Surrogate-model predictions

## Li2AgSb(110) [F-43m] on ZnAl2O4(110) [Fd-3m]
estimated r2SCAN+rVV10 results
work of separation: 1.3 J/m²

## Ti(0001) [P6_3/mmc] on Li(110) [Im-3m]
estimated r2SCAN+rVV10 results
work of separation: 2 J/m²

## CuAu3(100) [Pm-3m] on HfO2(001) [P4_2/nmc]
estimated r2SCAN+rVV10 results
remark: this method failed a lab check: work of separation
work of separation: 0.9 J/m²

## Fm-3m Cu(100) on P63/mmc Sr(0001)
estimated r2SCAN+rVV10 results
work of separation: 1.9 J/m²

## TaSi2(0001) [P6_422] on KInTe2(100) [I4/mcm]
estimated r2SCAN+rVV10 results
remark: this method failed a lab check: work of separation
work of separation: 1.2 J/m²

## BaMgF4(010) [Cmc2_1] on YScO3(001) [Pnma]
estimated r2SCAN+rVV10 results
work of separation: 1.2 J/m²

## Pb(001) on top of rutile-structured GeO2(101)
estimated r2SCAN+rVV10 results
remark: this method failed a lab check: a work of adhesion's change between two substrates
work of separation: 0.7 J/m²

## Mo3Ga(110) [Pm-3n] on ZrS3(001) [P2_1/m]
estimated r2SCAN+rVV10 results
remark: this method failed a lab check: work of separation
work of separation: 2.3 J/m²

## Sn(100) on top of polar orthorhombic hafnia-structured HfO2(210)
estimated r2SCAN+rVV10 results
remark: this method failed a lab check: a work of adhesion's change between two substrates
work of separation: 0.8 J/m²

## NbAu2(11-20) [P6/mmm] on BiOCl(001) [P4/nmm]
estimated r2SCAN+rVV10 results
remark: this method failed a lab check: work of separation
work of separation: 0.7 J/m²

## CoAl(110) [Pm-3m] on RuSb2(110) [Pnnm]
estimated r2SCAN+rVV10 results
remark: this method failed a lab check: work of separation
work of separation: 1.8 J/m²

## CuAl2(101) [I4/mcm] on SiS2(110) [Ibam]
estimated r2SCAN+rVV10 results
remark: this method failed a lab check: work of separation
work of separation: 0.3 J/m²

## Ta(110) on top of PtSi(210)
estimated r2SCAN+rVV10 results
remark: this method has passed no lab check, and failed one on pairs that react
work of separation: 3.8 J/m²

## Fd-3m YIr2(110) on Cmc21 Gd3GaO6(110)
estimated r2SCAN+rVV10 results
remark: this method failed a lab check: work of separation
work of separation: 2.1 J/m²

## MoP2(010) [Cmc2_1] on Cu2O(111) [Pn-3m]
estimated r2SCAN+rVV10 results
remark: this method failed a lab check: work of separation
work of separation: 1.7 J/m²

## LaRu2(110) [Fd-3m] on Lu2WO6(001) [P2/c]
estimated r2SCAN+rVV10 results
remark: this method failed a lab check: work of separation
work of separation: 2.5 J/m²

## Ba3SnO(100) [Pm-3m] on Ta3AlC2(0001) [P6_3/mmc]
estimated r2SCAN+rVV10 results
work of separation: 2.1 J/m²

## WS2(0001) [P6_3/mmc] on LaAlO3(0001) [R-3c]
estimated r2SCAN+rVV10 results
work of separation: 0.4 J/m²

## YZn(100) [Pm-3m] on YH2(110) [Fm-3m]
estimated r2SCAN+rVV10 results
work of separation: 2 J/m²

## Ir(110) [Fm-3m] on SiS2(010) [Ibam]
estimated r2SCAN+rVV10 results
remark: this method failed a lab check: work of separation
work of separation: 1.3 J/m²

## Ti2GaN(0001) [P6_3/mmc] on Fe2B(001) [I4/mcm]
estimated r2SCAN+rVV10 results
work of separation: 5.5 J/m²

## TiSi2(010) [Fddd] on FeNi3(100) [Pm-3m]
estimated r2SCAN+rVV10 results
work of separation: 4.5 J/m²

## PdAs2(111) [Pa-3] on PdGe(101) [Pnma]
estimated r2SCAN+rVV10 results
work of separation: 2.1 J/m²

## Hf3Te2(001) [I4/mmm] on CaTiO3(001) [Pnma]
estimated r2SCAN+rVV10 results
remark: this method failed a lab check: work of separation
work of separation: 0.4 J/m²